A fitted model's guesses for known or invented materials (not calculations):

With ML-HSE06, we obtain for monoclinic ordered Zr0.75Ti0.25SbO3N in Cm, monoclinic an electronic permittivity of 5.03.
Calculations on monoclinic TaCa8Te3N5 in C2/c, monoclinic with ML-r2SCAN yield an electronic permittivity of 5.96.